Machine-learning estimates, not calculations

estimated r2SCAN predicts that O migration by the vacancy mechanism in TaN (space group P-6m2) (WC-type, on Ta's site, paired with a vacancy of Ta) has a migration barrier of 3.8 eV.

surrogate r2SCAN predicts that Nb migration by the vacancy mechanism in InP (space group F-43m) (zinc-blende, on In's site, paired with a vacancy of In, charge -1) has a migration barrier of 1.79 eV.